Machine-learning estimates, not calculations

zinc-blende GaAs (space group F-43m), Li on Ga's site next to interstitial Fe; ML-estimated HSE; binding energy E_b (positive means attraction) for (Li_Ga-Fe_i)[1−] formed from Li_Ga[2−] + Fe_i[1+] 1.04 eV
zincblende zinc selenide, Fe-In pair (Fe_Zn–In_Zn); surrogate HSE; binding energy E_b (positive means attraction) for (Fe_Zn-In_Zn)[1+] formed from Fe_Zn[0] + In_Zn[1+] 0.11 eV